# Surrogate-model predictions for possibly hypothetical materials (not simulated directly)

formula	symmetry	case	functional	remark	(1+/0) charge transition level above the VBM [eV]
trigonal BiI₃ (bismuth iodide)	P3̄1m	Hᵢ	ML-HSE	further charges may be stable	1.76
rhombohedral Ba₁₁O₃₃Sb₆Zr₅	R3m	Nb_Zr	ML-HSE	further charges may be stable	2.47